Surrogate-model predictions

formula & functional & remark & interfacial work of separation [J/m2] \\
\hline
tetragonal SnF$_{4}$(001) with an orthorhombic Bi$_{2}$TeO$_{5}$(100) overlayer & ML-estimated r2SCAN+rVV10 & - & 0.3 \\
cubic InAs(110) with a cubic Sc$_{3}$InN(110) overlayer & ML-estimated r2SCAN+rVV10 & this method failed a lab check: work of separation & 2.2 \\